Calculated results with some random noise added

{"compound": "alpha-aluminum(III) oxide", "system": "oxygen-site carbon complexed with aluminum-site germanium", "method": "approximate hybrid DFT (HSE06)", "remark": "C_O–Ge_Al(+4) may not be converged; C_O–Ge_Al(+3) has rearranged away from the named sites; the host may rearrange around C_O–Ge_Al(+4)", "transition level (3+/4+) above E_v [eV]": 1.1}
{"compound": "monoclinic ZrO2", "space_group": "P21/c", "system": "La on Zr's site next to interstitial F", "method": "approximate hybrid DFT (HSE06)", "remark": "La_Zr–F_i(+1) can rearrange into a lower defect; the host may rearrange around La_Zr–F_i(+1); a lower state of La_Zr–F_i(+1) may be missing; the host may rearrange around La_Zr–F_i(0)", "donor level (0/+) above E_v [eV]": 0.28}
{"compound": "α-quartz silicon(IV) oxide", "system": "oxygen-site nitrogen complexed with a copper interstitial", "method": "approximate hybrid DFT (HSE06)", "remark": "the host may rearrange around N_O–Cu_i(-2); the host may rearrange around Cu_i(-1)", "pair binding energy (N_O⁻ + Cuᵢ⁻ → (N_O–Cuᵢ)²⁻, > 0 is attractive) [eV]": 0.68}
{"compound": "HfO2", "space_group": "Pca21", "system": "Y on Hf's site next to Zr on Hf's site", "method": "approximate hybrid DFT (HSE06)", "pair binding energy (Y_Hf⁰ + Zr_Hf⁰ → (Y_Hf–Zr_Hf)⁰, > 0 is attractive) [eV]": -0.23}
{"compound": "sinoite (disilicon dinitride oxide)", "system": "nitrogen–silicon divacancy", "method": "approximate hybrid DFT (HSE06)", "remark": "v_N–v_Si can rearrange into a lower defect; v_N can rearrange into a lower defect; a lower state of v_Si(+1) may be missing; v_Si can rearrange into a lower defect", "pair binding energy (V_N⁺ + V_Si⁺ → (V_N–V_Si)²⁺, > 0 is attractive) [eV]": 1.8}
{"compound": "4H-carborundum", "space_group": "P6₃mc, hexagonal", "system": "silicon-site titanium complexed with a vacancy on the silicon sublattice", "method": "approximate hybrid DFT (HSE06)", "remark": "Ti_Si–v_Si can rearrange into a lower defect; v_Si can rearrange into a lower defect", "pair binding energy (Ti_Si⁰ + V_Si²⁻ → (Ti_Si–V_Si)²⁻, > 0 is attractive) [eV]": 0.47}
{"compound": "InGaZnO₄ (indium gallium zinc oxide)", "space_group": "P2/m, monoclinic", "system": "indium-site tungsten complexed with a vacancy on the gallium sublattice, chemically ordered alloy", "method": "approximate hybrid DFT (HSE06)", "remark": "W_In–v_Ga(0) can rearrange into a lower defect; W_In–v_Ga can rearrange into a lower defect; the host may rearrange around v_Ga(0); v_Ga can rearrange into a lower defect", "pair binding energy (neutral pair from neutral constituents, > 0 is attractive) [eV]": 6.08}
{"compound": "ordered Hf₀.₅Zr₀.₅O₂", "space_group": "Pc, monoclinic", "system": "hafnium-site gallium complexed with hafnium-site yttrium, chemically ordered alloy", "method": "approximate hybrid DFT (HSE06)", "remark": "the host may rearrange around Ga_Hf–Y_Hf(+2); the host may rearrange around Ga_Hf(+1); the host may rearrange around Y_Hf(+1)", "pair binding energy (Ga_Hf⁺ + Y_Hf⁺ → (Ga_Hf–Y_Hf)²⁺, > 0 is attractive) [eV]": 1.17}
{"compound": "c-diindium trioxide", "system": "oxygen-site carbon complexed with a vacancy on the oxygen sublattice", "method": "approximate hybrid DFT (HSE06)", "remark": "C_O–v_O(+6) may not be converged; the host may rearrange around C_O(+4)", "pair binding energy (C_O⁴⁺ + V_O²⁺ → (C_O–V_O)⁶⁺, > 0 is attractive) [eV]": -1.14}
{"compound": "wurtzite aluminium nitride", "space_group": "P6₃mc, hexagonal", "system": "migration of the gallium interstitial, 3+ charge state", "method": "approximate hybrid DFT (HSE06)", "migration energy in the (0 0 1) plane [eV]": 1.41}